# Learned estimates of DFT results for possibly hypothetical materials

formula & functional & Schottky barrier Φ_n [eV] \\
\hline
AgMg(110) on AlF3(11−20) (rhombohedral trifluoride structure) & ML-r²SCAN+rVV10 with HSE06 band edges & 1.82 \\
Pd(111) on HfO2(100) (polar orthorhombic hafnia structure) & ML-r²SCAN+rVV10 with HSE06 band edges & 2.50 \\
Cu(001) coating on BaSO4(001) & ML-r²SCAN+rVV10 with HSE06 band edges & 3.87 \\
Fe(110) coating on Sr-terminated SrHfO3(101) & ML-r²SCAN+rVV10 with HSE06 band edges & 1.97 \\
Y(0001) coating on CaMoO4(001) & ML-r²SCAN+rVV10 with HSE06 band edges & 0.50 \\
Pt3Sn(111) coating on ScPO4(100) & ML-r²SCAN+rVV10 with HSE06 band edges & 2.57 \\
Al3Sc(111) on TiO2-ended BaTiO3(001) (cubic perovskite structure) & ML-r²SCAN+rVV10 with HSE06 band edges & -0.09 \\
CuPd(110) coating on La2O3(0001) & ML-r²SCAN+rVV10 with HSE06 band edges & 2.67 \\
Rh(001) coating on K-terminated KMgF3(001) & ML-r²SCAN+rVV10 with HSE06 band edges & 5.71 \\
Ta(110) on In2O3(0001) (corundum structure) & ML-r²SCAN+rVV10 with HSE06 band edges & -0.74 \\
V(110) coating on Cu2O(111) & ML-r²SCAN+rVV10 with HSE06 band edges & 0.87 \\
CoAl(110) coating on MgWO4(010) & ML-r²SCAN+rVV10 with HSE06 band edges & 0.66 \\